Machine-learning estimates, not calculations

4H-SiC [P63mc], nearest-neighbour pair of a single La atom replacing Si and the V_C defect
functional: surrogate HSE06
remark: shallow levels aren't counted
ε(+1/0) − E_V: 1.87 eV